At the ML-DFT (r2SCAN) level, a neutral titanium vacancy (VTi) in Ti9Sc12Y2Si15N10 [P2/m] (Ti-rich) shows a Δμ_tot of 0.00 Bohr magnetons.